# Output of a DFT surrogate for known or invented materials

[ML-r2SCAN+rVV10] hexagonal MoS₂ (0001) on an orthorhombic Sc₂S₃ (001) substrate (remark: this method failed a lab check): work of separation = 0.34 J/m²
[ML-r2SCAN] BiAsSe₃ in P2₁, No. 4: electronic permittivity by r2SCAN = 11.7